Throughout this document, values are a machine-learned model's estimates of what the named functional would produce, not calculations or measurements. Some random noise has been added.

The ML-estimated HSE06 functional places the binding energy (positive if they attract) (between neutral defects) for the Au_Ca–Va_F pair in CaF2 (Fm-3m) at 4.9 eV.
For the energy of segregation (dopant at the optimal interface site minus dopant in the semiconductor) for N at a site normally held by Si at the plane of contact between Os (hcp) and Si(111) (remark: an idealized interface), the ML-estimated r2SCAN value is -2.6 eV.
The ML-estimated r2SCAN+rVV10 value of the relaxed work of separation for the Sn(100)/Ga-terminated 211 MAX-type Ti2GaC(0001) interface after the addition of 3.1 atoms of S per square nanometre (remark: this method has passed no lab check, and failed one on pairs that react) is about 0.69 J m-2.
If ML-estimated r2SCAN is used for Al(001)/Mg-terminated cubic perovskite-type KMgF3(001) with O at 1/2 monolayer coverage between film and substrate (remark: not checked against measurements), the resulting relaxed interfacial work of separation is 0.50 J m-2.
Based on ML-estimated HSE06, the complex binding energy (isolated defects minus complex) for neutral pair from neutral constituents for a vacancy of Si next to Mg on Si's site in zinc-blende SiGe (F-43m, an ordered alloy) is estimated at 2.5 eV.
This section concerns the Ru(0001)/B-terminated aluminium diboride-type ZrB2(0001) stack with Mn at 2/3 monolayer coverage between the layers (remark: this method has passed no lab check, and failed one on pairs that react), whose relaxed interfacial work of separation in ML-estimated r2SCAN+rVV10 is about 5.33 J m-2.
The value we adopt for the ML-estimated HSE06 complex binding energy for neutral pair from neutral constituents (positive = bound) of the V_{F}-Br_{F} associate in cubic calcium fluoride is 0.29 eV.
[ML-estimated r2SCAN] The interfacial work of separation (both surfaces relaxed, impurity retained by the one that binds it more strongly) for Ni(111) deposited over 8.3 N atoms per square nanometre on bismite-type Bi2O3(-101) (remark: not checked against measurements) is 0.4 J m-2.
The value we adopt for the ML-estimated HSE06 E$_b$ (energy released on pairing) for neutral defects of the Sb$_{Se}$-H$_{Se}$ associate in 2H-tungsten(IV) selenide (P6$_3$/mmc) is about 0.6 eV.
ML-estimated HSE06 puts the stepwise interstitial binding energy for the complex formed when an interstitial B atom joins a single In2V defect in germanium (remark: all defects neutral) at 4.14 eV.
The entry for the Ta_Si–Sb_O center in sinoite (disilicon dinitride oxide) records the ML-estimated HSE06 binding energy for neutral defects (energy cost of separating the pair) as about 3.1 eV.
In the case of a film of RuAl(110) on Hf-terminated orthorhombic perovskite-type SrHfO3(101) with O at an areal density of 5.3 nm^-2 at the interface (remark: this method failed a lab check: a work of adhesion's change between two substrates), the work of separation (relaxed separated slabs minus the joined interface, per unit area, with the impurity on its preferred side) from ML-estimated r2SCAN+rVV10 is about 1.1 J m-2.
Estimated interface segregation energy for the C-on-Si substitution at the boundary between SiGe(100) and a film of Sr5Ge3 (relaxed from COD 8101451) (remark: an idealized interface) (ML-estimated r2SCAN): about -0.2 eV.
System: Co on Si's site next to F on Si's site in diamond cubic Si (Fd-3m); functional: ML-estimated HSE06; binding energy (positive if they attract) (between neutral defects): 2.3 eV.
Evaluating the segregation energy (energy change on moving the dopant from inside the semiconductor to its most stable interface site) for an interface between Ir and Si(110) containing the Zn_i defect (remark: an idealized interface) with ML-estimated r2SCAN gives -2.3 eV.
The ML-estimated r2SCAN data give the interfacial work of separation (both surfaces relaxed, impurity retained by the one that binds it more strongly) for a layer of Ir(111) on a substrate of rhombohedral MoB2-type MoB2(10-14) with 2.9e14 atoms/cm² of B sandwiched between them (remark: not checked against measurements) as about 3.75 J m-2.
The ML-estimated r2SCAN result for the interfacial work of separation of rock salt-type KCl(001) covered first with an amount of Cl equivalent to 0.62 ML and then with Au(111) (remark: not checked against measurements) is 0.1 J m-2.
